Machine-learning estimates, not calculations

Compound & Theory & Remark & Result \\
\hline
R-3m Cs2O(0001) on P63/mmc Sc2O2S(0001) & ML-predicted r2SCAN+rVV10 & - & interface separation energy 0.4 J/m^2 \\
fcc Th (111)/fcc Ni (110) interface & ML-predicted r2SCAN+rVV10 & - & interface separation energy 4.2 J/m^2 \\
cubic SrMg (100)/rhombohedral Y$_{6}$WO$_{12}$ (11$\bar{2}$0) interface & ML-predicted r2SCAN+rVV10 & this method failed a lab check: work of separation & interface separation energy 1.5 J/m^2 \\
orthorhombic Ca$_{2}$SiO$_{4}$ (010)/orthorhombic CaCl$_{2}$ (110) interface & ML-predicted r2SCAN+rVV10 & - & interface separation energy 0.8 J/m^2 \\
I4/mcm Hf2Si(101) on P4/mmm FeNi(101) & ML-predicted r2SCAN+rVV10 & - & interface separation energy 3.6 J/m^2 \\
Pnma Ca2Ge(100) on F-43m InSb(100) & ML-predicted r2SCAN+rVV10 & - & interface separation energy 1.2 J/m^2 \\
hexagonal Ti$_{2}$AlC (0001)/cubic AgBr (111) interface & ML-predicted r2SCAN+rVV10 & this method failed a lab check: work of separation & interface separation energy 2.7 J/m^2 \\
Pbca PdSe2(001) on I-4 ZnIn2Se4(100) & ML-predicted r2SCAN+rVV10 & - & interface separation energy 0.2 J/m^2 \\
tetragonal CoPt (001)/hexagonal Pt$_{2}$Si$_{3}$ (10$\bar{1}$0) interface & ML-predicted r2SCAN+rVV10 & - & interface separation energy 4 J/m^2 \\
hexagonal Re (0001)/cubic RuAl (110) interface & ML-predicted r2SCAN+rVV10 & - & interface separation energy 5.3 J/m^2 \\
rhombohedral Bi (01$\bar{1}$2)/fcc Ag (110) interface & ML-predicted r2SCAN+rVV10 & - & interface separation energy 1.3 J/m^2 \\
rhombohedral ZnGeO$_{3}$ (0001)/ε-GaSe (0001) interface & ML-predicted r2SCAN+rVV10 & - & interface separation energy 0.4 J/m^2 \\
P63/mmc Dy(0001) on P42/mmc PtS(100) & ML-predicted r2SCAN+rVV10 & this method failed a lab check: work of separation & interface separation energy 4 J/m^2 \\
KBr (001) covered by Pd (001) & ML-predicted r2SCAN+rVV10 & this method failed a lab check: a work of adhesion's change between two substrates & work of interfacial separation per unit area 0.6 J/m^2 \\
P63/mmc La(0001) on Cmcm Pd3Te2(021) & ML-predicted r2SCAN+rVV10 & - & interface separation energy 3 J/m^2 \\
monoclinic Ta$_{2}$Se$_{3}$ (10$\bar{1}$)/C40 TaGe$_{2}$ (10$\bar{1}$0) interface & ML-predicted r2SCAN+rVV10 & - & interface separation energy 1.4 J/m^2 \\
Ca(001) on TiO2-ended SrTiO3(001) (cubic perovskite structure) & ML-predicted r2SCAN+rVV10 & this method failed a lab check: a work of adhesion's change between two substrates & work of interfacial separation per unit area 2.6 J/m^2 \\
hexagonal Ti (0001)/orthorhombic GeAsSe (001) interface & ML-predicted r2SCAN+rVV10 & this method failed a lab check: work of separation & interface separation energy 2.5 J/m^2 \\
orthorhombic Ge$_{2}$ON$_{2}$ (100)/hexagonal K$_{3}$P (0001) interface & ML-predicted r2SCAN+rVV10 & - & interface separation energy 2 J/m^2 \\
cubic MgAg (111)/L12 ScRh$_{3}$ (111) interface & ML-predicted r2SCAN+rVV10 & - & interface separation energy 2.7 J/m^2 \\
orthorhombic BaAg$_{2}$ (011)/hexagonal Zr (10$\bar{1}$1) interface & ML-predicted r2SCAN+rVV10 & - & interface separation energy 1.9 J/m^2 \\
cubic La (100)/orthorhombic FeAl$_{3}$Si$_{2}$ (001) interface & ML-predicted r2SCAN+rVV10 & - & interface separation energy 3 J/m^2 \\
hexagonal YGa$_{2}$ (0001)/tetragonal W$_{2}$B (101) interface & ML-predicted r2SCAN+rVV10 & - & interface separation energy 3.4 J/m^2 \\
rhombohedral KBrO$_{3}$ (11$\bar{2}$0)/orthorhombic SrCaSi (001) interface & ML-predicted r2SCAN+rVV10 & - & interface separation energy 1.3 J/m^2 \\